CrMn2PC [Cmcm] by ML-r2SCAN => predicted band gap 0.0 eV
Rh15IrAs8 [P-42m] by ML-r2SCAN => intraband plasma frequency 3.2 eV
a-Se0.45Zr0.22Si0.21S0.12 by ML-r2SCAN (remark: a learned potential made the glass) => ε_s 12
P-1 In4Sn3O12 (001) on top of Pm-3m BaSnO3 (110), fit 2 by ML-r2SCAN+rVV10 (remark: this method failed a lab check) => work of separation W_sep 2.0 J m-2
Cs4HgNi3F12 [R-3m], temperature: 300 K by ML-r2SCAN+U => phonon thermal conductivity of the isotopically pure crystal 1.3 W/(m·K)
amorphous Zr66Al21Mn13 oxide by ML-r2SCAN with HSE06's shift (remark: a learned potential made the glass; this method failed a lab check) => predicted optical band gap (Tauc) 4.3 eV
P4_2/mnm TiO2 (110)/P4/nmm SrTiN2 (001) by ML-r2SCAN+rVV10 with HSE06 band edges => valence band offset (film relative to the substrate) -2.6 eV
Li23Ca4Ce3S3O17 [P4/nmm] by ML-r2SCAN => electron effective mass m* 1.4 mₑ